Approximate values from a learned model for possibly hypothetical materials

[ML-r2SCAN with HSE06's shift] a-Hf28.8Al7Zn5.3O30N28.9 (remark: a learned potential made the glass; this method failed a lab check): estimated Tauc band gap = 3.34 eV
[ML-r2SCAN with HSE06's shift] a-Zr-Si-Bi-O (cation ratio Zr:Si:Bi = 43:35:22) (remark: a learned potential made the glass; this method failed a lab check): estimated Tauc band gap = 4.52 eV
[ML-r2SCAN with HSE06's shift] amorphous La77Y18Ag5 oxynitride with 77% N (remark: a learned potential made the glass; this method failed a lab check): estimated Tauc band gap = 2.42 eV
[ML-r2SCAN with HSE06's shift] amorphous germanium-tellurium-selenium (25 at.% Ge, 57 at.% Te and 18 at.% Se) (remark: a learned potential made the glass; this method failed a lab check): estimated Tauc band gap = 0.75 eV
[ML-r2SCAN with HSE06's shift] a-Hf-La-Si-O (cation ratio Hf:La:Si = 48:26:26) (remark: a learned potential made the glass; this method failed a lab check): estimated Tauc band gap = 5.82 eV
[ML-r2SCAN with HSE06's shift] a-Ti-Ga-O (cation ratio Ti:Ga = 66:34) (remark: a learned potential made the glass; this method failed a lab check): estimated Tauc band gap = 4.14 eV
[ML-r2SCAN with HSE06's shift] amorphous Ga-doped Ta2O5 (23 cation % Ga) (remark: a learned potential made the glass; this method failed a lab check): estimated Tauc band gap = 4.76 eV
[ML-r2SCAN with HSE06's shift] amorphous Si56Mg35Ca9 oxynitride with 54% N (remark: a learned potential made the glass; this method failed a lab check): estimated Tauc band gap = 4.74 eV
[ML-r2SCAN with HSE06's shift] a-Al27.3Si11.1Ti4.3O28.7N28.7 (remark: a learned potential made the glass; this method failed a lab check): estimated Tauc band gap = 3.62 eV
[ML-r2SCAN with HSE06's shift] amorphous Y44Zr33Hf18Si5 oxide (remark: a learned potential made the glass; this method failed a lab check): estimated Tauc band gap = 5.34 eV
[ML-r2SCAN with HSE06's shift] amorphous titanium-phosphorus-tellurium (8 at.% Ti, 23 at.% P and 69 at.% Te) (remark: a learned potential made the glass; this method failed a lab check): estimated Tauc band gap = 0.62 eV
[ML-r2SCAN with HSE06's shift] a-Ta-Ge-Hf-O (cation ratio Ta:Ge:Hf = 46:45:9) (remark: a learned potential made the glass; this method failed a lab check): estimated Tauc band gap = 5.01 eV
[ML-r2SCAN with HSE06's shift] amorphous germanium-antimony-tellurium (57 at.% Ge, 17 at.% Sb and 26 at.% Te) (remark: a learned potential made the glass; this method failed a lab check): estimated Tauc band gap = 0.29 eV
[ML-r2SCAN with HSE06's shift] a-Ti-Zn-Ta-Al-O (cation ratio Ti:Zn:Ta:Al = 58:29:8:5) (remark: a learned potential made the glass; this method failed a lab check): estimated Tauc band gap = 4.12 eV
[ML-r2SCAN with HSE06's shift] amorphous silver-germanium-tellurium-selenium (6 at.% Ag, 27 at.% Ge, 41 at.% Te and 26 at.% Se) (remark: a learned potential made the glass; this method failed a lab check): estimated Tauc band gap = 0.62 eV
[ML-r2SCAN with HSE06's shift] a-Nb-Ti-Ga-Si-O (cation ratio Nb:Ti:Ga:Si = 42:31:19:8) (remark: a learned potential made the glass; this method failed a lab check): estimated Tauc band gap = 4.21 eV
[ML-r2SCAN with HSE06's shift] a-Zr-Y-Hf-Nb-O (cation ratio Zr:Y:Hf:Nb = 64:20:11:5) (remark: a learned potential made the glass; this method failed a lab check): estimated Tauc band gap = 4.79 eV
[ML-r2SCAN with HSE06's shift] amorphous Zr60Sc29Sr11 oxide (remark: a learned potential made the glass; this method failed a lab check): estimated Tauc band gap = 5.22 eV
[ML-r2SCAN with HSE06's shift] a-Sc26.8Hf15.1O33.7N24.4 (remark: a learned potential made the glass; this method failed a lab check): estimated Tauc band gap = 3.39 eV
[ML-r2SCAN with HSE06's shift] a-Y-K-Al-O (cation ratio Y:K:Al = 57:40:3) (remark: a learned potential made the glass; this method failed a lab check): estimated Tauc band gap = 4.48 eV
[ML-r2SCAN with HSE06's shift] amorphous germanium-tellurium-selenium (39 at.% Ge, 34 at.% Te and 27 at.% Se) (remark: a learned potential made the glass; this method failed a lab check): estimated Tauc band gap = 0.65 eV
[ML-r2SCAN with HSE06's shift] a-Hf-Nb-La-Si-O (cation ratio Hf:Nb:La:Si = 61:22:14:3) (remark: a learned potential made the glass; this method failed a lab check): estimated Tauc band gap = 4.51 eV
[ML-r2SCAN with HSE06's shift] a-Nb-Bi-O (cation ratio Nb:Bi = 57:43) (remark: a learned potential made the glass; this method failed a lab check): estimated Tauc band gap = 3.80 eV
[ML-r2SCAN with HSE06's shift] amorphous tungsten-selenium (32 at.% W and 68 at.% Se) (remark: a learned potential made the glass; this method failed a lab check): estimated Tauc band gap = 1.91 eV
[ML-r2SCAN with HSE06's shift] a-Sr-Zr-O (cation ratio Sr:Zr = 68:32) (remark: a learned potential made the glass; this method failed a lab check): estimated Tauc band gap = 4.78 eV
[ML-r2SCAN with HSE06's shift] a-Al-Y-Zr-O (cation ratio Al:Y:Zr = 51:25:24) (remark: a learned potential made the glass; this method failed a lab check): estimated Tauc band gap = 5.54 eV
[ML-r2SCAN with HSE06's shift] amorphous Sr51Si34Nb15 oxynitride with 34% N (remark: a learned potential made the glass; this method failed a lab check): estimated Tauc band gap = 3.76 eV
[ML-r2SCAN with HSE06's shift] amorphous Te63Ta37 oxide (remark: a learned potential made the glass; this method failed a lab check): estimated Tauc band gap = 3.78 eV
[ML-r2SCAN with HSE06's shift] amorphous Si67Ca33 oxynitride with 55% N (remark: a learned potential made the glass; this method failed a lab check): estimated Tauc band gap = 4.90 eV
[ML-r2SCAN with HSE06's shift] amorphous tin-arsenic-selenium (15 at.% Sn, 39 at.% As and 46 at.% Se) (remark: a learned potential made the glass; this method failed a lab check): estimated Tauc band gap = 1.02 eV
[ML-r2SCAN with HSE06's shift] amorphous selenium-sulfur (39 at.% Se and 61 at.% S) (remark: a learned potential made the glass; this method failed a lab check): estimated Tauc band gap = 1.98 eV
[ML-r2SCAN with HSE06's shift] amorphous gallium-germanium-arsenic-selenium (12 at.% Ga, 4 at.% Ge, 14 at.% As and 70 at.% Se) (remark: a learned potential made the glass; this method failed a lab check): estimated Tauc band gap = 1.50 eV